Estimated by a model fitted to DFT

Compound  Case  Theory  Binding energy evaluated at mid-gap [eV]
polar orthorhombic HfO2  F interstitial and Te occupying one O site on neighbouring sites  surrogate HSE06  0.66